These calculated values have been blurred a little, so none is exact.

For the binding energy (neutral pair from neutral constituents, isolated defects minus complex) of the nitrogen–magnesium complex (N_O–Mg_Al) in sapphire (alumina), approximate HSE06 yields about 1.1 eV.
For a system consisting of the phosphorus–indium complex (P_Si–In_Si) in c-silicon, the approximate HSE06 binding energy (neutral pair from neutral constituents, isolated defects minus complex) is about 1.8 eV.
The predicted binding energy (neutral pair from neutral constituents, isolated defects minus complex) for B on Si's site next to interstitial H in Si2N2O (Cmc21), using approximate HSE06, is 4.7 eV.
Using approximate HSE06, we find that the binding energy (neutral pair from neutral constituents, isolated defects minus complex) for the cobalt–boron complex (Co_i–B_Si) in c-silicon is about 1.58 eV.
With exchange and correlation described by approximate HSE06, the binding energy (neutral pair from neutral constituents, isolated defects minus complex) for Mg on Hf's site next to Y on Hf's site in monoclinic HfO2 (P21/c) is 0.33 eV.
